Calculated results with some random noise added

At the approximate HSE06 level, a complex of a N atom occupying a C site and Si in place of one C atom in 4H-SiC in P63mc shows a binding energy (positive if they attract) (N_C(+1) + Si_C(0) + 2 e⁻ → N_C–Si_C(-1)) of 0.13 eV.
At the approximate HSE06 level, a complex of In at a Hf site and an O vacancy in monoclinic HfO2 shows a reaction energy gain for In_Hf(-1) + v_O(-2) → In_Hf–v_O(-3) of 1.68 eV.
According to approximate HSE06, Ti on Al's site next to interstitial H in wurtzite AlN has a binding energy (positive if they attract) (between neutral defects) of 2.6 eV.
At the approximate HSE06 level, F replacing an O atom next to substitutional La on the Zr sublattice in ZrSiO4 in I41/amd shows a binding energy in the neutral charge state of 5.74 eV.
At the approximate HSE06 level, substitutional S on the Ge site adjacent to N substituting for Ge in germanium shows an energy released by the reaction N_Ge(0) + S_Ge(+1) → N_Ge–S_Ge(+1) of 2.34 eV.
According to approximate HSE06, Mg on In's site next to interstitial F in bixbyite In2O3 in Ia-3 (remark: Mg_In–F_i(0) can rearrange into a lower defect; Mg_In–F_i can rearrange into a lower defect; F_i can rearrange into a lower defect) has a binding energy of the neutral pair of 0.08 eV.
According to approximate HSE06, the 1NN complex of the Ge-on-Ga substitution with a single C atom replacing Ga in wurtzite GaN has a binding energy of the complex formed via C_Ga(+1) + Ge_Ga(+1) + e⁻ → C_Ga–Ge_Ga(+1) of 0.68 eV.
At the approximate HSE06 level, one H atom in an interstitial position immediately neighbouring F at a site normally held by O in theta-Al2O3 in C2/m shows an energy gain upon F_O(+1) + H_i(-1) → F_O–H_i(0) of 1.01 eV.
At the approximate HSE06 level, a silicon interstitial beside gold at a silicon site in diamond cubic Si in Fd-3m (remark: Au_Si–Si_i(0) has rearranged away from the named sites) shows a binding energy for all-neutral constituents of 2.97 eV.
At the approximate HSE06 level, Ge on La's site next to interstitial O in hexagonal La2O3 (remark: some electrons of Ge_La–O_i(-5) may be the host's own; the host may rearrange around Ge_La–O_i(-5)) shows a binding energy (positive if they attract) (Ge_La(-3) + O_i(-2) → Ge_La–O_i(-5)) of 0.02 eV.
At the approximate HSE06 level, the Al_Zr-Ti_Hf complex in HfZrO4 in Pc (an ordered alloy) shows a binding energy associated with Al_Zr(0) + Ti_Hf(0) → Al_Zr–Ti_Hf(0) of 0.5 eV.
At the approximate HSE06 level, substitutional Se on the P site as a nearest neighbour of H at an interstitial site in zinc-blende InP shows a neutral complex dissociation energy of 0.78 eV.
According to approximate HSE06, a complex of C in place of one B atom and Si in place of one B atom in cubic BN has a binding energy (positive if they attract) (C_B(-1) + Si_B(+1) → C_B–Si_B(0)) of 2.08 eV.
At the approximate HSE06 level, a complex of a B_C substitution and nitrogen in place of one carbon atom in C in Fd-3m shows a pair binding energy (B_C(-1) + N_C(0) → B_C–N_C(-1)) of 0.69 eV.
At the approximate HSE06 level, Be at a site normally held by Ga and the Li interstitial on neighbouring sites in β-Ga2O3 shows an energy lowering upon pairing, Be_Ga(0) + Li_i(+1) → Be_Ga–Li_i(+1) of 0.4 eV.
At the approximate HSE06 level, the nearest-neighbour configuration of the Ca-on-Zr substitution and Al substituting for Zr in monoclinic ZrO2 in P21/c (remark: the host may rearrange around Al_Zr–Ca_Zr(-1); the host may rearrange around Ca_Zr(0)) shows a binding energy associated with Al_Zr(-1) + Ca_Zr(0) → Al_Zr–Ca_Zr(-1) of 1.43 eV.